Predictions of a model fitted to DFT for possibly hypothetical materials:

Formula	Symmetry	Method	Modulus of rigidity (G) [GPa]
Ba1 Ge1 In2 Zn1	I4mm, tetragonal	ML-r2SCAN	30